ML estimates for known or invented materials

Sr0.5Ca0.5Hf0.5Sn0.5O3/PbHfO3 on BaTiO3(001) was studied in an ML model of a dielectric-dependent hybrid + SOC (remark: this method failed a lab check), where its electron barrier from the first layer into the second equals -2.25 eV.